A fitted model's guesses for materials that may not exist (not first-principles results):

Q: What does ML-hybrid DFT (HSE06) give for Rb₃As₅O₉ (space group P31m, trigonal)?
A: The electronic permittivity is 2.8.

Q: What does ML-DFT (r2SCAN) give for CuFe₂O₄ (space group Imma, orthorhombic)?
A: The electronic permittivity by r2SCAN is 6.8.